ML estimates for possibly hypothetical materials (not calculations).

amorphous LaSbSe (atomic ratio La:Sb:Se = 37:58:5) by ML-r2SCAN+rVV10 (remark: a learned potential made the glass) → formation energy -0.9 eV/atom
amorphous SnW (atomic ratio Sn:W = 95:5, ρ = 2.349 g/cm³) by ML-r2SCAN+rVV10 (remark: a learned potential made the glass) → formation energy 0.2 eV/atom
amorphous La33Mg5.7Si2O59.3 by ML-r2SCAN+rVV10 (remark: a learned potential made the glass) → formation energy -3.5 eV/atom
amorphous Sn17.3Si8.3Zr7.7O66.7 by ML-r2SCAN+rVV10 (remark: a learned potential made the glass) → formation energy -2.4 eV/atom
amorphous Al85B15 oxide by ML-r2SCAN+rVV10 (remark: a learned potential made the glass) → formation energy -3.1 eV/atom
amorphous ZrTaSiN (atomic ratio Zr:Ta:Si:N = 64:6:6:24) by ML-DFT (r2SCAN) (remark: a learned potential made the glass) → formation energy -0.8 eV/atom
amorphous NiF (atomic ratio Ni:F = 61:39, ρ = 2.539 g/cm³) by ML-r2SCAN+rVV10 (remark: a learned potential made the glass) → formation energy -0.7 eV/atom
amorphous Zr69Ta12B19 by ML-DFT (r2SCAN) (remark: a learned potential made the glass) → formation energy -0.1 eV/atom
amorphous Hf85Zn15 oxynitride with 17% N by ML-r2SCAN+rVV10 (remark: a learned potential made the glass) → formation energy -3.1 eV/atom
amorphous SiB:H (51 at.% Si, 35 at.% B and 14 at.% H, ρ = 2.102 g/cm³) by ML-r2SCAN+rVV10 (remark: a learned potential made the glass) → formation energy 0.2 eV/atom
amorphous Al19.7Hf15.6Si5.7O32.4N26.5 by ML-r2SCAN+rVV10 (remark: a learned potential made the glass) → formation energy -2.5 eV/atom
amorphous NiTaP (atomic ratio Ni:Ta:P = 87:8:5) by ML-DFT (r2SCAN) (remark: a learned potential made the glass) → formation energy -0.1 eV/atom
amorphous Hf22.3Si7.2Ta3.3O67.2 by ML-r2SCAN+rVV10 (remark: a learned potential made the glass) → formation energy -3.5 eV/atom
amorphous ZrSiNCl (atomic ratio Zr:Si:N:Cl = 22:45:13:20, ρ = 2.510 g/cm³) by ML-r2SCAN+rVV10 (remark: a learned potential made the glass) → formation energy -0.7 eV/atom
amorphous TaGeAs (atomic ratio Ta:Ge:As = 42:17:41) by ML-r2SCAN+rVV10 (remark: a learned potential made the glass) → formation energy -0.2 eV/atom
amorphous Hf17.7Zr10.1Sr8.3O63.9 by ML-r2SCAN+rVV10 (remark: a learned potential made the glass) → formation energy -3.7 eV/atom
amorphous MoCoGeB (atomic ratio Mo:Co:Ge:B = 19:15:56:10) by ML-DFT (r2SCAN) (remark: a learned potential made the glass) → formation energy 0.2 eV/atom
amorphous C47B41H12 at 1.727 g/cm³ by ML-r2SCAN+rVV10 (remark: a learned potential made the glass) → formation energy 0.3 eV/atom
amorphous Hf22.6Ti5.8Al5.8O65.7 by ML-r2SCAN+rVV10 (remark: a learned potential made the glass) → formation energy -3.6 eV/atom
amorphous Hf36Se64 by ML-r2SCAN+rVV10 (remark: a learned potential made the glass) → formation energy -1.5 eV/atom
amorphous Hf90B10 oxide by ML-r2SCAN+rVV10 (remark: a learned potential made the glass) → formation energy -3.6 eV/atom
amorphous Zn43Ge38W10In9 oxide by ML-r2SCAN+rVV10 (remark: a learned potential made the glass) → formation energy -1.8 eV/atom
amorphous GaAsSe (atomic ratio Ga:As:Se = 8:29:63) by ML-r2SCAN+rVV10 (remark: a learned potential made the glass) → formation energy -0.1 eV/atom
amorphous Si18.6Al6.9Ti5.2Zr3.8O65.5 by ML-r2SCAN+rVV10 (remark: a learned potential made the glass) → formation energy -3.1 eV/atom